Machine-learning estimates, not calculations

1. 3C-silicon carbide, complex formed by vanadium replacing C and a vacant C site: estimated DFT-HSE06 (remark: shallow levels aren't counted) (0/1+) charge transition level below the CBM 0.64 eV
2. alpha-Al2O3 (space group R-3c), first-neighbour pair formed by a single C interstitial and the Sc_Al substitutional defect: ML-HSE06 binding energy (positive if they attract) (Sc_Al(0) + C_i(-1) → Sc_Al–C_i(-1)) 0.77 eV